According to ML-r2SCANh, Ca23GeN16 (P1) has a formation energy of -0.9 eV/atom.
According to ML-r2SCAN+rVV10, Li4ZnGe2Te3S4 (Cm) has a formation energy of -0.8 eV/atom.
At the ML-r2SCAN meta-GGA level, Ti7V2Ga3N5 (P4) shows a formation energy of -1.3 eV/atom.
At the ML-r2SCAN meta-GGA level, Sc2Zr3Co2 (C2/m) shows a formation energy of -0.1 eV/atom.
According to ML-r2SCAN meta-GGA, VMo2InCo6Si2 (P1) has a formation energy of -0.2 eV/atom.
At the ML-r2SCAN+rVV10 level, Cs2AlOHF5 (P21/c) shows a formation energy of -3.0 eV/atom.
At the ML-r2SCAN+rVV10 level, C6F8BrNO (P21/c) shows a formation energy of -1.0 eV/atom.
At the ML-GGA-PBEsol level, CsCo2As2 (C2/m) shows a formation energy of -0.4 eV/atom.
According to ML-r2SCAN meta-GGA, Cs2B2S3O13 (P21/c) has a formation energy of -1.9 eV/atom.
At the ML-r2SCAN+rVV10 level, C16H16Cl2N2O3 (P-1) shows a formation energy of -0.2 eV/atom.
At the ML-r2SCAN meta-GGA level, Nb8InFe10Sb9 (P3m1) shows a formation energy of -0.1 eV/atom.
At the ML-r2SCAN meta-GGA level, K4(OCN)Br3 (Pnma) shows a formation energy of -1.6 eV/atom.
At the ML-r2SCAN+U+rVV10 level, copper(II) titanate (CuTiO3) (Pmma) shows a formation energy of -2.3 eV/atom.
At the ML-r2SCAN meta-GGA level, Ba10La5Ni6Ge6Ru3 (P4mm) shows a formation energy of -0.4 eV/atom.
At the ML-r2SCAN meta-GGA level, Sr2MgZn2 (C2/c) shows a formation energy of -0.2 eV/atom.
At the ML-r2SCAN meta-GGA level, LaZnGe (P63/mmc) shows a formation energy of -0.8 eV/atom.
According to ML-r2SCAN meta-GGA, AlIn(AcO3)2 (R-3) has a formation energy of -3.2 eV/atom.
At the ML-r2SCAN meta-GGA level, Re3Sb4 (Pmma) shows a formation energy of 0.2 eV/atom.
At the ML-r2SCAN meta-GGA level, Sr4RuH10 (Cmmm) shows a formation energy of -0.6 eV/atom.
According to ML-r2SCAN meta-GGA, ZnIn3 (P42/mnm) has a formation energy of 0.1 eV/atom.
At the ML-HSE06 hybrid DFT level, Li2Ni(CO3)2 (P21/c) shows a formation energy of -1.7 eV/atom.
At the ML-r2SCAN meta-GGA level, CaMo2SnP6 (P-1) shows a formation energy of -0.5 eV/atom.
At the ML-r2SCAN+rVV10 level, Cs3RbMg6Br16 (C2/m) shows a formation energy of -1.8 eV/atom.
According to ML-r2SCAN meta-GGA, YMnB4 (Pbam) has a formation energy of -0.6 eV/atom.